Machine-learning estimates, not calculations

ML-HSE06 run on rutile GeO2 (P42/mnm), Si occupying one Ge site with the Al_Ge substitutional defect as its nearest neighbour finished: binding energy (positive if they attract) (Al_Ge(-1) + Si_Ge(0) → Al_Ge–Si_Ge(-1)) = 0 eV
ML-predicted HSE06 run on diamond cubic Si (Fd-3m), interstitial Fe next to interstitial vanadium (V, which isn't a vacancy) finished: pair binding energy ((Fe_i-vanadium_i)⁺¹ from Fe_i⁰ + vanadium_i⁺¹, isolated defects minus complex) = 0.66 eV
surrogate HSE06 run on bixbyite In2O3 (Ia-3), one Fe atom in place of a host In atom and C substituting for In side by side finished: binding energy (positive if they attract) (Fermi level at mid-gap) = 0.28 eV
ML-HSE06 run on 4H-SiC, S at a site normally held by C adjacent to Li at an interstitial site finished: binding energy (positive if they attract) (Fermi level at the conduction band's bottom) = 1.05 eV